Approximate values from a learned model:

formula  method  remark  DC dielectric constant
amorphous Ti23.7Hf9.7O66.7  ML-DFT (r2SCAN)  a learned potential made the glass  27